Task: estimate the ML-r²SCAN+rVV10 result for monoclinic BaAlNi intermetallic (P2<sub>1</sub>/m, #11).
Answer: plasma energy 3.01 eV